{"formula": "orthorhombic Sr2Pt2Au", "sg": "Immm", "xc": "ML-r²SCAN", "elastic constant (C11) [GPa]": 143}
{"formula": "orthorhombic Mg2HgZn2Se5", "sg": "Cmc21", "xc": "ML-r2SCAN+rVV10 shifted to the HSE06 gap", "onset of direct absorption at 10 per μm [eV]": 3.3}